Predictions of a model fitted to DFT for real and hypothetical materials (not simulated directly)

Calculations on a zirconium dopant on a carbon site (ZrC) in ordered Mg1.875Hg0.125C [F-43m] with ML-r²SCAN with HSE06 band edges (remark: further charges may be stable) yield a trap level Et − Ev (+1/0) of 0.9 eV.
With ML-hybrid DFT (HSE06), we obtain for lanthanum on the silver site (LaAg) in La7ErAg8Se16 [Cmce] (remark: further charges may be stable; 4f levels left out) a trap level Et − Ev (+1/0) of 1.8 eV.
With ML-DD-RSH-CAM, we obtain for I on S's site in RuS2 [Pa-3] (remark: further charges may be stable) a trap level Et − Ev (+1/0) of 1.7 eV.
Calculations on the hydrogen interstitial (H_{i}) in InVO4 [P2/c] with ML-r²SCAN with HSE06 band edges (remark: further charges may be stable) yield a trap level Et − Ev (+1/0) of 2.4 eV.
Calculations on the hydrogen interstitial (H_{i}) in SrWON2 [P1] with ML-hybrid DFT (HSE06) (remark: further charges may be stable) yield a trap level Et − Ev (+1/0) of 1.4 eV.
With ML-r²SCAN+rVV10 with HSE06 band edges, we obtain for a lead dopant on a thallium site (PbTl) in TlCuZn10S12 [P3] (remark: further charges may be stable) a trap level Et − Ev (+1/0) of 0.8 eV.
Calculations on O vacancy in CsGaCr2O8 [C2/m] with ML-r²SCAN with HSE06 band edges (remark: further charges may be stable) yield a trap level Et − Ev (+1/0) of 3.4 eV.
Calculations on Al on Mg's site in MgF2 [P42/mnm] with ML-hybrid DFT (HSE06) (remark: further charges may be stable) yield a trap level Et − Ev (+1/0) of 8.4 eV.